crystal & symmetry & theory & ordinary refractive index at 589 nm \\
\hline
Ba2O7Sn2Sr & I4/mmm & ML-r2SCAN shifted to the HSE06 gap & 1.94 \\
Al2Cd2Se5 & P-3m1 & ML-r2SCAN+rVV10 shifted to the HSE06 gap & 2.70 \\
IrPo6I3 & R-3c & ML-r2SCAN+rVV10 shifted to the HSE06 gap & 4.77 \\
Tl2VHgBr3Cl6 & I4mm & ML-r2SCAN+U+rVV10 shifted to the HSE06 gap & 2.31 \\
As2Mg4O & I-42d & ML-r2SCAN shifted to the HSE06 gap & 3.24 \\
AcAsFeH & P3m1 & ML-r2SCAN shifted to the HSE06 gap & 4.25 \\
BiO6SnTa & P-31c & ML-r2SCAN shifted to the HSE06 gap+SOC & 2.33 \\
CaF6Pd & R-3m & ML-r2SCAN shifted to the HSE06 gap & 1.76 \\
Bi2CsRbSn2 & P3m1 & ML-r2SCAN+rVV10 shifted to the HSE06 gap & 4.39 \\
BeF5Li3 & I4/mcm & ML-r2SCAN shifted to the HSE06 gap & 1.39 \\
AlGaS4Sr & P4/nbm & ML-r2SCAN shifted to the HSE06 gap & 2.16 \\
N4Sn3 & P31c & ML-r2SCAN shifted to the HSE06 gap & 2.59 \\
Cr2Hf2O5Se2 & I4/mmm & ML-r2SCAN shifted to the HSE06 gap & 2.87 \\
CsF3 & I4/mcm & ML-r2SCAN shifted to the HSE06 gap & 1.56 \\
BSe2Tl & I-42d & ML-r2SCAN shifted to the HSE06 gap & 3.32 \\
CeCl6CsTl2 & R3 & ML-r2SCAN+rVV10 shifted to the HSE06 gap & 1.71 \\